Learned estimates of DFT results (not calculations).

We ran ML-r2SCAN with HSE06's shift on melt-quenched amorphous Te$_{0.61}$Zr$_{0.21}$Ta$_{0.14}$La$_{0.04}$O$_x$ (remark: a learned potential made the glass; this method failed a lab check) and found that its estimated Tauc bandgap E$_g$ is 3.79 eV.